Learned estimates of DFT results for materials that may not exist (not simulated directly).

a-Al₀.₅₆Si₀.₂₈B₀.₁₆O₁.₆₄ | ML-r²SCAN+rVV10 (remark: a learned potential made the glass) | density: 2.64 g/cm³